Surrogate-model predictions for known or invented materials (not first-principles results)

With ML-r²SCAN+rVV10, we obtain for Ge₅Se₆S₂ (#109) (at 300 K) a frequency at 50% cumulative lattice thermal conductivity of 29.0 cm⁻¹.
With ML-DFT-r2SCAN, we obtain for Rh6CuZn5 (Cmmm) a reflectance at 633 nm of 49.6 %.
Calculations on CrSr₆N₅ (#193) with ML-r²SCAN shifted to the HSE06 gap yield a refractive index along the c axis at 589 nm of 2.59.
Calculations on Mn2Co3IrSi2 (Pn-3m) with ML-DFT-r2SCAN yield a Fermi-level spin polarization magnitude of 99.3 %.
With ML-r²SCAN+rVV10, we obtain for BiMg3S5 (Pnnm) a mass per unit volume of 3.78 g/cm^3.
With ML-r²SCAN+U, we obtain for In₂NiGeO₆ (#2) a stiffness coefficient c13 of 120 GPa.
Calculations on TaGaCu3Ge3O13 (Pbcn) with ML-DFT-r2SCAN yield a vibrational Helmholtz energy A_vib at 298 K of 46 meV atom⁻¹.
With ML-DFT-r2SCAN, we obtain for Pd₄Ta₃Hf₂ (#1) a resistivity × MFP along the best axis of 12.8 ×10⁻¹⁶ Ω m².
Calculations on Bi₄La₃Sr (#221) with ML-r²SCAN+rVV10 yield a luminous transmittance of a 10 nm thick film of 47.4 %.
With ML-DFT-r2SCAN, we obtain for YNiAl3 (Pnma) a lowest plasmon frequency of 15.4 eV.
Calculations on Ti₄P₃ (#63) with ML-DFT-r2SCAN yield a largest principal plasma frequency of 2.72 eV.
With ML-r²SCAN+rVV10, we obtain for Zn₂LuNaS₄ (#216) an E_coh of 4.04 eV atom⁻¹.
With ML-DFT-r2SCAN, we obtain for MnAl2W2 (Pc) an imaginary dielectric function ε_2 (interband only) at 1.5 eV of 29.1.
With ML-r²SCAN with HSE06 band edges, we obtain for Ti on Al's site in GaAlP2 (P-4m2) (in the growth that favours it most) (remark: further charges may be stable) an E_f(q = -1, E_F = E_VBM) of 3.85 eV.
Calculations on HfAgSn2 (P4/mmm) with ML-DFT-r2SCAN yield a largest principal plasma frequency of 5.77 eV.
Calculations on IrSiTe (#14) with ML-r²SCANh yield a mass per unit volume of 9.9 g/cm^3.
With ML-r²SCAN+rVV10, against HSE06's band edges, we obtain for the point defect Mn_{Ge} in Ge₄SiSe₆ (#9) a depth ΔE of the deepest defect level from the closer of E_c and E_v of 0.483 eV.
With ML-r²SCAN shifted to the HSE06 gap, we obtain for AsON (#24) a refractive index along the c axis at 589 nm of 1.96.
Calculations on Au₆Pd₃Cu₃Ti₄ (#161) with ML-DFT-r2SCAN yield an imaginary dielectric function ε_2 (interband only) at 2 eV of 22.5.
With ML-DFT-r2SCAN, we obtain for Cr₄AuRuY₂ (#38) a real part ε_1 of the complex permittivity for 633 nm light of 2.0.
Calculations on AgRu₅Sc₆ (#71) with ML-DFT-r2SCAN yield a reflectance at 450 nm of 40.1 %.
Calculations on Al2Sn2IrRu (P4/mbm) with ML-DFT-r2SCAN yield a mass per unit volume of 9.2 g/cm^3.
Calculations on SnPt₂LaSi (#129) with ML-DFT-r2SCAN yield an imaginary dielectric function ε_2 (interband only) at 1 eV of 24.2.
Calculations on Al₃YbSi (#63) with ML-DFT-r2SCAN yield a resistivity × MFP along the best axis of 16.0 ×10⁻¹⁶ Ω m².
Calculations on Ni3V7O20 (Cmmm) with ML-DFT-r2SCAN yield a magnetization M of 0.064 μ_B/atom.
Calculations on NiAgPO₄ (#62) (at 300 K) with ML-r²SCAN+U yield a median relaxation time τ of the heat carriers of 3.71 ps.
Calculations on Sn₂W₃V₃ (#141) with ML-DFT-r2SCAN yield a solar absorptance at zero transmittance of 41.5 %.
Calculations on LuS2 (C2/m) with ML-DFT-r2SCAN yield a predicted lowest direct bandgap of 2.24 eV.
With ML-r²SCAN+rVV10, we obtain for Sb₂GeSe₂Te₄ (#160) a worst-axis resistivity scaling figure of merit ρ_0 × λ of 190 ×10⁻¹⁶ Ω m².
Calculations on Zn₃Rh₄Ge (#123) with ML-DFT-r2SCAN yield a spin-orbit-corrected formation energy per atom of -0.52 eV atom⁻¹.
Calculations on La3AgN (Pnma) with ML-r²SCAN+rVV10 yield a universal anisotropy factor A_U of 0.165.
With ML-DFT-r2SCAN, we obtain for PdAg (R-3m) a universal anisotropy factor A_U of 0.96.